Neural-network predictions for known or invented materials:

With ML-r²SCAN, we obtain for neutral V_Mo in calcium molybdenum oxide (CaMoO4) (C2/c) (Mo-rich) a unrelaxed formation energy of 18.8 eV.